A fitted model's guesses (not simulated directly).

1. Al3Pd/a-SiO2 stack: ML-DFT-r2SCAN (remark: a learned potential made the glass) unrelaxed work of separation 0.70 J/m²
2. Pt3Mn/a-HfSiO4 stack: ML-DFT-r2SCAN (remark: a learned potential made the glass) unrelaxed work of separation 0.94 J/m²
3. AgSb/a-SiO2 stack: ML-DFT-r2SCAN (remark: a learned potential made the glass) unrelaxed work of separation 0.04 J/m²
4. largely disordered Ir3La/a-HfO2 stack: ML-DFT-r2SCAN (remark: a learned potential made the glass) unrelaxed work of separation 3.26 J/m²
5. largely disordered LaRu/a-Al2O3 stack: ML-DFT-r2SCAN (remark: a learned potential made the glass) unrelaxed work of separation 3.23 J/m²
6. InZr/a-SiO2 stack: ML-DFT-r2SCAN (remark: a learned potential made the glass) unrelaxed work of separation 0.45 J/m²
7. Os3Sr/a-SiO2 stack: ML-DFT-r2SCAN (remark: a learned potential made the glass) unrelaxed work of separation 1.78 J/m²
8. Cu3Ir on amorphous HfO2: ML-DFT-r2SCAN (remark: a learned potential made the glass) unrelaxed work of separation 1.52 J/m²